crystal & theory & valence band offset (film relative to the substrate) [eV] \\
\hline
F$\bar{4}$3m AgI(110)/C2 BaTi$_{2}$O$_{5}$(10$\bar{1}$) & ML-r²SCAN+rVV10 with HSE06 band edges & 1.55 \\
P6$_{3}$/mmc LiO(10$\bar{1}$0)/Pnma NaMgF$_{3}$(010), lattice match 2 & ML-r²SCAN+rVV10 with HSE06 band edges & 3.87 \\